Rough figures, taken from calculations and perturbed at random

hexagonal La2O3 (space group P-3m1), Sr_La substitutional defect immediately neighbouring Si occupying one La site; approximate HSE06 (remark: the host may rearrange around Si_La–Sr_La(+2)); ε(+2/+1) above the valence band maximum: 0.81 eV
CaF2, +1 state of Ga(i), fluorite-type; approximate r2SCAN; migration barrier (in all three dimensions): 1.81 eV
hexagonal TaN (tantalum nitride) (space group P6̄m2), vacancy-mediated vanadium diffusion on the Ta sublattice, WC-type; approximate r²SCAN; 2D migration barrier in the (0 0 1) plane: 3.7 eV
bulk hexagonal BN, nearest-neighbor pair of nitrogen substituting for boron and boron on the nitrogen site; approximate HSE06; binding energy (positive if they attract) (B_N(-2) + N_B(0) → B_N–N_B(-2)): 8.86 eV
SiC, substitutional Sb on the Si sublattice diffusing with a Si vacancy in charge state -2, 4H, unpaired electrons: 1; approximate HSE06; migration barrier (at least along [1 2 0]): 2.95 eV
sapphire (Al2O3), vacancy of O next to a vacancy of O; approximate HSE06; distance of the +1/0 level below the conduction band: 3.98 eV
NiSi (space group Pnma), palladium migration by the vacancy mechanism, orthorhombic, on Ni's site, paired with a vacancy of Ni; approximate r2SCAN; migration barrier (in all three dimensions): 2.43 eV
bixbyite Y2O3, interstitially diffusing Ru in the +2 charge state; approximate HSE06 (remark: At the highest saddle the closed shell isn't the lowest electronic state; If the spin changes on the way, to 2 unpaired electrons, the barrier in r2SCAN could be as low as 3.00 eV; If the spin changes on the way, to 2 unpaired electrons, the barrier in HSE06 could be as low as 3.08 eV; If the spin changes on the way, to 4 unpaired electrons, the barrier in r2SCAN in the smaller cell could be as low as 3.35 eV); energy barrier for diffusion (excluding formation) (in all three dimensions): 3.99 eV
diamond, nearest-neighbor pair of Si on the C site and Ge at a C site; approximate HSE06; binding energy (positive if they attract) (Fermi level at the conduction band's bottom): -2.65 eV
bixbyite In2O3 (space group Ia-3), Ti_In-Zn_In complex; approximate HSE06 (remark: the host may rearrange around Ti_In–Zn_In(+2); the host may rearrange around Zn_In(+1)); binding energy for Ti_In(+1) + Zn_In(+1) → Ti_In–Zn_In(+2): 0.07 eV
zinc-blende SiGe (space group F-43m), tin atom occupying a germanium site next to an extra, interstitial fluorine atom, an ordered alloy; approximate HSE06 (remark: Sn_Ge(0) can rearrange into a lower defect; F_i can rearrange into a lower defect); binding energy for E_F pinned at the conduction band's bottom: -0.17 eV
wurtzite AlN, C_N-Y_Al complex; approximate HSE06; Fermi-level-dependent binding energy at mid-gap: -0.15 eV
InGaZnO4 (space group P2/m), Sn_Ga-O_i pair, an ordered alloy; approximate HSE06; binding energy (positive if they attract) (Sn_Ga(+1) + O_i(-2) → Sn_Ga–O_i(-1)): 1.69 eV
rock-salt MgO, nearest-neighbour pair of the H_i defect and the Sc_Mg substitutional defect; approximate HSE06; pair binding energy at total charge 0: 1.26 eV
silicon, single Li interstitial adjacent to Au on the Si sublattice; approximate HSE06; energy of the +1/0 transition above the valence band top: 0.09 eV
HfZrO4 (space group Pc), Y occupying one Zr site next to the C_O substitutional defect, an ordered alloy; approximate HSE06 (remark: the host may rearrange around C_O–Y_Zr(+3)); transition level below conduction band (+3/+2): 2.14 eV